# Neural-network predictions for real and hypothetical materials

| Formula | Space group | System | Method | Average electron effective mass [m0] |
|---|---|---|---|---|
| In2Hf3O9 | C2 | - | ML-r2SCAN | 0.45 |
| ZrRuO4 | Cmmm | - | ML-r2SCAN | 1.78 |
| C12H16N2OS | P-1 | - | ML-r2SCAN+rVV10 | 5.6 |
| SrMn2S3 | Immm | - | ML-r2SCAN+rVV10 | 0.77 |
| Tl3UBr6 | P21/c | - | ML-r2SCAN+U | 1.06 |
| InLiP2 | P-421m | - | ML-r2SCAN+rVV10 | 0.43 |
| CeCs2LaS4 | P2/m | - | ML-r2SCAN+rVV10 | 0.88 |
| K3La2O11Sc3Ti | P1 | - | ML-r2SCAN | 3.8 |
| Ag2MgSiTe4 | I-42m | - | ML-r2SCAN+rVV10 | 0.200 |
| AgBr2I | P21/c | - | ML-r2SCAN+rVV10 | 1.10 |
| CeS3Sb | Pnma | - | ML-r2SCAN | 1.24 |
| AgAsBi2O6 | C2/c | - | ML-r2SCAN+rVV10 | 0.85 |
| Ga2Fe(SO4)2·6H2O | P21/c | - | ML-r2SCAN+U | 0.67 |
| ZrVAg2S4 | P63/mmc | - | ML-r2SCAN | 0.99 |
| CdGaO(YO3) | Pnma | carriers: electrons | ML-HSE06 with spin-orbit coupling where it matters | 0.36 |
| BLa3O3S3 | P-1 | - | ML-r2SCAN | 0.79 |
| Zr8H24As6BiN2RbS12 | R-3 | - | ML-r2SCAN+rVV10 | 2.40 |
| Ca3IBr5 | Cmmm | - | ML-r2SCAN+rVV10 | 0.82 |
| TaInGa2HgS8 | P21/c | - | ML-r2SCAN+rVV10 | 1.05 |
| CaO8P2Sr3 | C2/m | - | ML-r2SCAN | 1.00 |
| Cr3In2O12 | R-3 | - | ML-r2SCAN | 7.2 |
| La2Tb2Sc2NiO10 | P21/c | - | ML-r2SCAN+U | 7.3 |
| C20H32Ca2N6O6P2 | P-1 | - | ML-r2SCAN+rVV10 | 7.0 |
| CrH2Li3O2 | Cmmm | - | ML-r2SCAN | 1.89 |